compound; theory; remark; zero-frequency dielectric constant
melt-quenched amorphous indium silicon hafnium oxide (In0.67Si0.17Hf0.16O1.665); ML-r2SCAN; a learned potential made the glass; 14.5
melt-quenched amorphous Te-Si-Sn (43 at.% Si and 11 at.% Sn, balance Te); ML-r2SCAN; a learned potential made the glass; 17.5
amorphous Ti68Si32 oxynitride with 39% N; ML-r2SCAN; a learned potential made the glass; 21.2
melt-quenched amorphous zinc potassium silicon oxide (Zn0.48K0.31Si0.21O1.055); ML-r2SCAN; a learned potential made the glass; 8.7
melt-quenched amorphous Se-Ga-As-Sb (8 at.% Ga, 3 at.% As and 2 at.% Sb, balance Se); ML-r2SCAN; a learned potential made the glass; 10.3
melt-quenched amorphous As-Ti-S (32 at.% Ti and 28 at.% S, balance As); ML-r2SCAN; a learned potential made the glass; 21.7
melt-quenched amorphous zirconium magnesium titanium oxide (Zr0.53Mg0.35Ti0.12O1.65); ML-r2SCAN; a learned potential made the glass; 20.1
amorphous Sn50In38Ni12 oxide; ML-r2SCAN; a learned potential made the glass; 15.3
melt-quenched amorphous aluminum lanthanum silicon oxide (Al0.52La0.28Si0.2O1.6); ML-r2SCAN; a learned potential made the glass; 11.9
melt-quenched amorphous gallium tin tellurium oxide (Ga0.49Sn0.27Te0.24O1.755); ML-r2SCAN; a learned potential made the glass; 13.5
melt-quenched amorphous SiCaAlON (27.2 at.% Si, 8.3 at.% Ca, 2.3 at.% Al, 54.8 at.% O and 7.5 at.% N); ML-r2SCAN; a learned potential made the glass; 6.75
melt-quenched amorphous calcium titanium lanthanum oxide (Ca0.5Ti0.32La0.18O1.41); ML-r2SCAN; a learned potential made the glass; 17.9
melt-quenched amorphous Ge-Se-Si (34 at.% Se and 13 at.% Si, balance Ge); ML-r2SCAN; a learned potential made the glass; 17.4
melt-quenched amorphous titanium lanthanum silicon oxide (Ti0.37La0.35Si0.28O1.825); ML-r2SCAN; a learned potential made the glass; 17.9
amorphous Ge29S53Se18; ML-r2SCAN; a learned potential made the glass; 6.02
melt-quenched amorphous HfSiON (22.9 at.% Hf, 11.8 at.% Si, 57.5 at.% O and 7.8 at.% N); ML-r2SCAN; a learned potential made the glass; 13.7
melt-quenched amorphous (In2O3)0.38(SnO2)0.54(P2O5)0.08; ML-r2SCAN; a learned potential made the glass; 14.3
amorphous Si42Cu24La24Zr10 oxide; ML-r2SCAN; a learned potential made the glass; 12.6
melt-quenched amorphous Y-doped Al2O3 (13 cation % Y); ML-r2SCAN; a learned potential made the glass; 9.8
amorphous Ta38Bi33Al22Ti7 oxide; ML-r2SCAN; a learned potential made the glass; 20.0
melt-quenched amorphous niobium lanthanum silicon oxide (Nb0.67La0.22Si0.11O2.225); ML-r2SCAN; a learned potential made the glass; 20.2
amorphous Zr60La34Hf6 oxide; ML-r2SCAN; a learned potential made the glass; 24.3
melt-quenched amorphous Ti-Si-O (cation ratio Ti:Si = 67:33); ML-r2SCAN; a learned potential made the glass; 14.4
melt-quenched amorphous Zr-Te-Se-Sb (29 at.% Te, 23 at.% Se and 6 at.% Sb, balance Zr); ML-r2SCAN; a learned potential made the glass; 21.3
a-Pb-Y (13 at.% Y, balance Pb); ML-r2SCAN; a learned potential made the glass; 24.6
melt-quenched amorphous Si-Ti-O (cation ratio Si:Ti = 74:26); ML-r2SCAN; a learned potential made the glass; 5.65
melt-quenched amorphous lead gallium tellurium oxide (Pb0.58Ga0.22Te0.2O1.31); ML-r2SCAN; a learned potential made the glass; 17.8
amorphous Si48B23La19Ge10 oxide; ML-r2SCAN; a learned potential made the glass; 7.37
melt-quenched amorphous tin indium tungsten oxide (Sn0.48In0.47W0.05O1.815); ML-r2SCAN; a learned potential made the glass; 15.8
melt-quenched amorphous calcium aluminum oxide (Ca0.55Al0.45O1.225); ML-r2SCAN; a learned potential made the glass; 11.0
melt-quenched amorphous Ti-Pb-O (cation ratio Ti:Pb = 89:11); ML-r2SCAN; a learned potential made the glass; 32.7
amorphous N19Si31H50 at 2.031 g/cm³; ML-r2SCAN; a learned potential made the glass; 6.37